Surrogate-model predictions

Calculations on P4/mmm FePt(100) on Fm-3m Au(100) with estimated r²SCAN+rVV10 yield an ideal work of separation (W_sep) of 3.6 J/m^2.
With estimated r²SCAN+rVV10, we obtain for the manganese sulfide (100)/strontium oxide (100) interface an ideal work of separation (W_sep) of 1.2 J/m^2.
With estimated r²SCAN+rVV10, we obtain for Fm-3m K2Te(111) on Fm-3m PbS(100) an ideal work of separation (W_sep) of 0.3 J/m^2.
With estimated r²SCAN+rVV10, we obtain for the niobium disilicide (10-10)/palladium monosilicide (111) interface an ideal work of separation (W_sep) of 3 J/m^2.
With estimated r²SCAN+rVV10, we obtain for the scandium dodecaboride (110)/Rb2HgO2(001) interface (remark: this method failed a lab check: work of separation) an ideal work of separation (W_sep) of 0.7 J/m^2.
With estimated r²SCAN+rVV10, we obtain for the HoHg(100)/Ni3Sn4(001) interface an ideal work of separation (W_sep) of 2.8 J/m^2.
Calculations on the Ta2Te3(20-1)/Sr2SnS4(100) interface with estimated r²SCAN+rVV10 (remark: this method failed a lab check: work of separation) yield an ideal work of separation (W_sep) of 0.3 J/m^2.
Calculations on the hexagonal niobium nitride (10-11)/RbSmO2(10-11) interface with estimated r²SCAN+rVV10 (remark: this method failed a lab check: work of separation) yield an ideal work of separation (W_sep) of 1 J/m^2.
With estimated r²SCAN+rVV10, we obtain for the BiGaO3(100)/hafnium oxide (010) [Pbca] interface an ideal work of separation (W_sep) of 2.2 J/m^2.
Calculations on P63/mmc PtSn(10-10) on P42/mnm Bi2MgO6(110) with estimated r²SCAN+rVV10 (remark: this method failed a lab check: work of separation) yield an ideal work of separation (W_sep) of 2.6 J/m^2.
With estimated r²SCAN+rVV10, we obtain for Cmcm DyCl3(010) on Cmce P(010) an ideal work of separation (W_sep) of 0.2 J/m^2.
With estimated r²SCAN+rVV10, we obtain for an indium(101)/tin dioxide (101) stack (remark: this method failed a lab check: a work of adhesion's change between two substrates) a separation work of 1.4 J/m^2.
With estimated r²SCAN+rVV10, we obtain for P63/mmc NiSb(0001) on I41md NbP(101) an ideal work of separation (W_sep) of 3.3 J/m^2.
Calculations on the SrMg2Bi2(10-11)/calcium monophosphide (10-10) interface with estimated r²SCAN+rVV10 yield an ideal work of separation (W_sep) of 1.1 J/m^2.
Calculations on I41md NbAs(001) on C2/m CoGe(100) with estimated r²SCAN+rVV10 yield an ideal work of separation (W_sep) of 3.8 J/m^2.
With estimated r²SCAN+rVV10, we obtain for Cmcm Fe3Al2Si4(001) on Cmcm NaAlF4(010) (remark: this method failed a lab check: work of separation) an ideal work of separation (W_sep) of 0.4 J/m^2.
Calculations on the strontium oxide (100)/bismuth oxyselenide (101) interface with estimated r²SCAN+rVV10 yield an ideal work of separation (W_sep) of 0.5 J/m^2.
With estimated r²SCAN+rVV10, we obtain for the ditantalum boride (001)/yttrium disilicate (110) interface (remark: this method failed a lab check: work of separation) an ideal work of separation (W_sep) of 1.5 J/m^2.
With estimated r²SCAN+rVV10, we obtain for the bismuth oxychloride (001)/barium tritelluride (001) interface an ideal work of separation (W_sep) of 0.2 J/m^2.
Calculations on the AuSn(10-10)/magnesium germanium arsenide (001) interface with estimated r²SCAN+rVV10 (remark: this method failed a lab check: work of separation) yield an ideal work of separation (W_sep) of 1.3 J/m^2.
With estimated r²SCAN+rVV10, we obtain for the Ba3SnO(100)/PdCu3(100) interface an ideal work of separation (W_sep) of 2.1 J/m^2.
With estimated r²SCAN+rVV10, we obtain for the Hf3Ge(100)/barium tungstate (001) interface (remark: this method failed a lab check: work of separation) an ideal work of separation (W_sep) of 1.6 J/m^2.
Calculations on the neodymium monotelluride (100)/Ba2PdF6(100) interface with estimated r²SCAN+rVV10 (remark: this method failed a lab check: work of separation) yield an ideal work of separation (W_sep) of 1.5 J/m^2.
Calculations on P4/mmm MnGa(001) on P21/m ZrSe3(001) with estimated r²SCAN+rVV10 (remark: this method failed a lab check: work of separation) yield an ideal work of separation (W_sep) of 1.8 J/m^2.